Formula & Space group & Functional & Result \\
\hline
triclinic C12H11BrN2O2S & P-1, #2 & ML-r2SCAN+rVV10 & hole mass 8 m_e \\
orthorhombic Al4PbCaO8 & Imm2, #44 & ML-r²SCAN & hole mass 4 m_e \\
orthorhombic UTlCuSe3 & Cmcm, #63 & ML-r2SCAN+rVV10 & hole mass 4 m_e \\
orthorhombic ScPtPdFeO6 & Cccm, #66 & ML-r2SCAN+U & hole mass 2.1 m_e \\
Sr6Y2Lu4O15 & C2 & ML-r²SCAN & hole mass 3 m_e \\
monoclinic NH4V3O8 & P21/m, #11 & ML-r2SCAN+rVV10 & hole mass 7 m_e \\
KCaReWSO7 & P21 & ML-r²SCAN & hole mass 11 m_e \\
tetragonal Cs3OPF6 & P4/mbm, #127 & ML-r2SCAN+rVV10, averaged at 300 K & mean hole mass 4 mₑ \\